Estimates for ideal, clean interfaces

## ScAl3(111)/Sb2Te(0001)
surrogate r2SCAN+rVV10 results
work of interfacial separation: 0.87 J m⁻²

## Co2MnSn(100)/CaCd2P2(10-11)
surrogate r2SCAN+rVV10 results
remark: this method failed a lab check: work of separation
work of interfacial separation: 2.32 J m⁻²

## Fm-3m Co2MnGa(110) on Im-3m V(110)
surrogate r2SCAN+rVV10 results
work of interfacial separation: 5.3 J m⁻²

## Ag(100)/CoSb3(110)
surrogate r2SCAN+rVV10 results
remark: this method failed a lab check: work of separation
work of interfacial separation: 1.58 J m⁻²

## Sr2SnS4(100)/GeSb2Te4(0001)
surrogate r2SCAN+rVV10 results
work of interfacial separation: 0.27 J m⁻²

## Na(110) on BaWO4(101)
surrogate r2SCAN+rVV10 results
remark: this method failed a lab check: a work of adhesion's change between two substrates
work of separation (WoS): 0.52 J m⁻²

## BaAg5(11-21)/Ta2N(10-10)
surrogate r2SCAN+rVV10 results
work of interfacial separation: 2.32 J m⁻²

## Cs(100)/PbS(110)
surrogate r2SCAN+rVV10 results
remark: this method failed a lab check: work of separation
work of interfacial separation: 0.67 J m⁻²

## BaPdS2(010)/Al5C3N(0001)
surrogate r2SCAN+rVV10 results
work of interfacial separation: 0.8 J m⁻²

## Pm-3m YAg(110) on Cmce KO(111)
surrogate r2SCAN+rVV10 results
remark: this method failed a lab check: work of separation
work of interfacial separation: 0.56 J m⁻²

## Ti5Si3(10-10)/PaIr3(100)
surrogate r2SCAN+rVV10 results
work of interfacial separation: 5.39 J m⁻²

## Fm-3m Ca(111) on P4/mmm PdHg(111)
surrogate r2SCAN+rVV10 results
work of interfacial separation: 2.56 J m⁻²